| crystal | space group | functional | r2SCAN gap with the coupling [eV] |
|---|---|---|---|
| barium yttrium tantalum oxide Ba3Y13Ta5O36 | Fmmm | ML-r²SCAN+SOC | 3.6 |